All values below are estimates from a machine-learned model of what the named method would give, not calculations or measurements. Some random noise has been added.

Here the interfacial work of separation for the Nb(110)-on-anti-CdI2-type Ta2C(0001) interface carrying F impurities at 3.0e14 cm⁻² (remark: not checked against measurements) is given by ML-estimated r2SCAN as 3.6 J/m2.
Note on a single N atom replacing O and an extra Na atom between lattice sites side by side in rock-salt MgO: pair stabilization energy (energy saved by combining two neutral defects into a neutral complex) with ML-estimated HSE06 is 4.42 eV.
Entry for the nearest-neighbour configuration of a vacancy left by a missing In atom and a single La atom replacing Zn in crystalline InGaZnO4, with Ga and Zn ordered in rows: ML-estimated HSE06 pair binding energy (neutral charge states, negative if unbound) = 3.2 eV.
The table lists the ML-estimated HSE06 binding energy (drop in energy from two distant neutral defects to one neutral pair) for one H atom adsorbed on the sheet and the P-on-Mo substitution side by side in monolayer MoTe2 as about 1.9 eV.
According to ML-estimated HSE06, the stepwise interstitial binding energy for an interstitial Hf atom added to a vacancy decorated with four As on adjacent substitutional sites in Si (Fd-3m) (remark: all defects neutral) equals 1.8 eV.
For the Cl_i defect at the boundary between Si(001) and a film of Re (remark: an idealized interface), the segregation energy per dopant atom at the ML-estimated r2SCAN level of theory is -3.14 eV.
We consider Sr(001) bonded to BaO-ended cubic perovskite-type BaZrO3(001) with Cl at 1.56 monolayer coverage in between (remark: this method failed a lab check: a work of adhesion's change between two substrates), for which the ML-estimated r2SCAN+rVV10 work of separation (relaxed, with the impurity staying on whichever surface gives the lower energy) is 0.4 J/m².
Evaluating the neutral complex binding energy for a pair of adjacent defects in α-Al2O3 comprising interstitial Co and an extra Ta atom between lattice sites with ML-estimated HSE06 gives 1.34 eV.
Density functional theory with ML-estimated r2SCAN puts the bulk-to-interface segregation energy for the Ru interstitial at the interface of Si(111) with an overlayer of Mo8P5 (remark: an idealized interface) at -1.64 eV.
ML-estimated r2SCAN dopant segregation energy (positive if the dopant prefers the semiconductor interior to every interface site) for an extra Zr atom between lattice sites at the interface of Si(110) with an overlayer of Ir2Si (remark: an idealized interface): -4.0 eV.
